Estimated by a model fitted to DFT

Within surrogate r2SCAN+rVV10, the tetragonal Mo₃B₂(201)/hexagonal Tm(101̄1) interface is found to have a work of separation (WoS) of 3.76 J/m².
Within surrogate r2SCAN+rVV10, the hexagonal Pt₂B(0001)/body-centered cubic K(111) interface is found to have a work of separation (WoS) of 1.66 J/m².
Within surrogate r2SCAN+rVV10, the tetragonal V₈N(100)/monoclinic TaSe₃(001) interface is found to have a work of separation (WoS) of 3.12 J/m².
P-6m2 GaSe(0001) on Pmc21 AlGaN2(110) [wurtzite (10-10)] was studied in surrogate r2SCAN+rVV10, where its work of separation (WoS) equals 0.37 J/m².
the rhombohedral MgB₉N(0001)/monoclinic Nb₂O₅(100) interface was studied in surrogate r2SCAN+rVV10, where its work of separation (WoS) equals 1.76 J/m².
Within surrogate r2SCAN+rVV10, the cubic LaPb₃(111)/tetragonal NbAs(101) interface is found to have a work of separation (WoS) of 1.88 J/m².
Within surrogate r2SCAN+rVV10, the tetragonal TiAlN₂(001) [rock salt (100)]/cubic YSe(100) interface is found to have a work of separation (WoS) of 1.03 J/m².
the tetragonal TaP(001)/monoclinic TaON(100) interface was studied in surrogate r2SCAN+rVV10 (remark: this method failed a lab check: work of separation), where its work of separation (WoS) equals 3.41 J/m².
Within surrogate r2SCAN+rVV10, the monoclinic MoTe₂(001)/CuAu-I-type MnPt(110) interface is found to have a work of separation (WoS) of 1.3 J/m².
Within surrogate r2SCAN+rVV10, the CuAu-type NbIr(110)/tetragonal AgLaOS(102) interface (remark: this method failed a lab check: work of separation) is found to have a work of separation (WoS) of 2.39 J/m².
the orthorhombic WP₂(010)/6H SiC(101̄0) interface was studied in surrogate r2SCAN+rVV10 (remark: this method failed a lab check: work of separation), where its work of separation (WoS) equals 3.49 J/m².
Within surrogate r2SCAN+rVV10, P42/nmc HfO2(100) on I222 Ag2BaSnSe4(001) is found to have a work of separation (WoS) of 0.65 J/m².
Within surrogate r2SCAN+rVV10, the tetragonal YB₄(001)/rhombohedral BaSiF₆(101̄0) interface (remark: this method failed a lab check: work of separation) is found to have a work of separation (WoS) of 0.97 J/m².
Within surrogate r2SCAN+rVV10, P63/mmc AuSn(10-10) on Cmcm TiSi2(010) is found to have a work of separation (WoS) of 2.07 J/m².
Within surrogate r2SCAN+rVV10, the cubic BaMoO₃(110)/tetragonal Sn(110) interface is found to have a work of separation (WoS) of 0.95 J/m².
Within surrogate r2SCAN+rVV10, R-3m Bi(0001) on Pbca ZnSb(010) (remark: this method failed a lab check: work of separation) is found to have a work of separation (WoS) of 0.41 J/m².